These calculated values have been blurred a little, so none is exact

Diffusion of gallium-site magnesium via gallium vacancies in GaSb (#216) (zinc-blende, 4- charge state) was studied in approximate r2SCAN (remark: The guest and the vacancy have formal charges of one sign, so they may repel, and be kept together only by the definition; In r2SCAN a form with the empty site further from the guest, or the host further rearranged, lies up to 0.1 eV below the lowest compact form; The r2SCAN search in 128 sites also met a path whose top is at only about 1.6 eV), where its migration barrier (in all three dimensions) equals 1.99 eV.
Within approximate HSE06, the carbon-fluorine pair (C_Si–F_i) in α-quartz SiO2 (#154) (remark: C_Si–F_i(+1) can rearrange into a lower defect; C_Si–F_i(0) can rearrange into a lower defect; C_Si–F_i can rearrange into a lower defect) is found to have a transition level below conduction band (+1/0) of 6.13 eV.
Cu migration by the interstitial mechanism in ZnO (P63mc) (wurtzite, charge +1) was studied in approximate r2SCAN, where its migration barrier (within the (0 0 1) plane) equals 0.78 eV.
The fluorine-magnesium pair (F_N–Mg_Ga) in α-GaN was studied in approximate HSE06, where its binding energy (positive if they attract) (Fermi level at the valence band's top) equals 1.64 eV.
The zinc-zinc pair (Zn_Ga–Zn_Ga) in InGaZnO4 (#10) (ordered alloy structure) was studied in approximate HSE06, where its binding energy (positive if they attract) (between neutral defects) equals -0.24 eV.
Within approximate HSE06, the gallium-sulfur pair (Ga_Al–S_N) in wurtzite AlN is found to have a binding energy (positive if they attract) (Fermi level at mid-gap) of 0.22 eV.
The barium-titanium pair (Ba_Hf–Ti_Hf) in monoclinic HfO2 (#14) was studied in approximate HSE06 (remark: the host may rearrange around Ba_Hf–Ti_Hf(0); the host may rearrange around Ba_Hf(0)), where its binding energy (positive if they attract) (Ba_Hf(0) + Ti_Hf(0) → Ba_Hf–Ti_Hf(0)) equals 1.26 eV.
Ti migration by the vacancy mechanism in InP (F-43m) (zinc-blende, on In's site, paired with a vacancy of In, charge -2) was studied in approximate HSE06, where its migration barrier (in all three dimensions) equals 1.71 eV.
Within approximate HSE06, the carbon-yttrium pair (C_Al–Y_Al) in corundum (Al2O3) is found to have a transition level above valence band (+2/+1) of 0.35 eV.
Within approximate HSE06, the germanium-indium pair (Ge_Si–In_Si) in diamond cubic Si (#227) (remark: Ge_Si–In_Si(+1) may not be converged; Ge_Si–In_Si(0) may not be converged; at or just beyond a band edge in HSE06) is found to have a transition level above valence band (+1/0) of 0.22 eV.
Within approximate r2SCAN, migration of the sodium interstitial in SiC (#216) (3C, 1+ charge state) is found to have a migration barrier (in all three dimensions) of 1.84 eV.
Within approximate HSE06, the hafnium-fluorine pair (Hf_In–F_i) in bixbyite In2O3 (#206) (remark: Hf_In–F_i can rearrange into a lower defect) is found to have a transition level below conduction band (+1/0) of 1.69 eV.
Diffusion of zinc-site scandium via zinc vacancies in ZnSe (#216) (zinc-blende, 1- charge state) was studied in approximate HSE06, where its migration barrier (in all three dimensions) equals 1.38 eV.
Within approximate r2SCAN, migration of the argon interstitial in LiTaO3 (#161) (rhombohedral, neutral charge state) is found to have a migration barrier (in all three dimensions) of 1.89 eV.
The hafnium-fluorine pair (Hf_Zr–F_i) in monoclinic ZrO2 was studied in approximate HSE06 (remark: Hf_Zr–F_i(+1) can rearrange into a lower defect; Hf_Zr–F_i can rearrange into a lower defect), where its transition level above valence band (+1/0) equals 0.54 eV.
Nitrogen substituting for oxygen (N_O) in hexagonal La2O3 was studied in approximate HSE06 (remark: the host may rearrange around N_O(+5); N_O(+5) may not be converged; N_O(+4) may not be converged), where its transition level above valence band (+5/+4) equals 1.24 eV.
Within approximate HSE06, Ca on Y's site next to F on O's site in cubic Y2O3 (Ia-3) is found to have a transition level above valence band (+1/0) of 0.47 eV.
The hydrogen-hydrogen pair (H_i–H_i) in rutile GeO2 was studied in approximate HSE06 (remark: at or just beyond a band edge in HSE06), where its transition level above valence band (+2/0) equals 4.3 eV.
Sb migration by the interstitial mechanism in YF3 (Pnma) (orthorhombic, charge +3) was studied in approximate r2SCAN, where its migration barrier (along [0 1 0]) equals 1.11 eV.
The fluorine-vacancy pair (F_O–v_Si) in HfSiO4 (#141) was studied in approximate HSE06 (remark: the host may rearrange around F_O–v_Si(+2); a lower state of F_O–v_Si(+2) may be missing; F_O–v_Si(+1) can rearrange into a lower defect; the host may rearrange around F_O–v_Si(+1); F_O–v_Si can rearrange into a lower defect), where its transition level above valence band (+2/+1) equals 1.07 eV.
Mg on Hf's site next to Ti on Hf's site in HfZrO4 (Pc) (an ordered alloy) was studied in approximate HSE06 (remark: the host may rearrange around Mg_Hf–Ti_Hf(+1)), where its transition level below conduction band (+1/0) equals 5.31 eV.
Sn on Ga's site next to a vacancy of O in beta-Ga2O3 (C2/m) was studied in approximate HSE06 (remark: Sn_Ga–v_O(+3) has rearranged away from the named sites), where its transition level above valence band (+3/+1) equals 1.98 eV.
The niobium-vacancy pair (Nb_W–v_Se) in 2H-WSe2 (#194) was studied in approximate HSE06, where its binding energy (positive if they attract) (Nb_W(-1) + v_Se(0) → Nb_W–v_Se(-1)) equals 0.09 eV.
Within approximate HSE06, N on O's site next to N on O's site in MgO (Fm-3m) is found to have a binding energy (positive if they attract) (N_O(+1) + N_O(+2) → N_O–N_O(+3)) of 3.89 eV.
The aluminum-fluorine pair (Al_Si–F_O) in ZrSiO4 (#141) was studied in approximate HSE06, where its binding energy (positive if they attract) (Fermi level at the valence band's top) equals 0.75 eV.
Migration of the copper interstitial in LaAlO3 (#167) (rhombohedral, 1+ charge state) was studied in approximate r2SCAN, where its migration barrier (in all three dimensions) equals 1.42 eV.
Within approximate HSE06, Be on Ga's site next to Ga on As's site in zinc-blende GaAs (F-43m) is found to have a binding energy (positive if they attract) (between neutral defects) of 0.67 eV.
Within approximate HSE06, Al on Si's site next to P on Si's site in Si2N2O (Cmc21) is found to have a binding energy (positive if they attract) (Al_Si(0) + P_Si(+1) → Al_Si–P_Si(+1)) of 0.15 eV.
The scandium-scandium pair (Sc_Ti–Sc_Ti) in tetragonal SrTiO3 was studied in approximate HSE06 (remark: sensitive to the host's soft mode; the perfect host can distort, which the reference lacks), where its binding energy (positive if they attract) (between neutral defects) equals 0.04 eV.
The boron-nitrogen pair (B_C–N_C) in cubic diamond (C) was studied in approximate HSE06, where its transition level above valence band (0/-1) equals 4.7 eV.
The vacancy-hydrogen pair (v_As–H_i) in c-BAs was studied in approximate HSE06 (remark: v_As–H_i(0) can rearrange into a lower defect; v_As–H_i can rearrange into a lower defect), where its transition level above valence band (+1/0) equals 0.37 eV.
The vacancy-hydrogen pair (v_O–H_i) in rutile TiO2 (#136) was studied in approximate HSE06 (remark: sensitive to the host's soft mode; v_O–H_i(+3) may not be converged; the atom fills the vacancy), where its transition level below conduction band (+3/+1) equals 1 eV.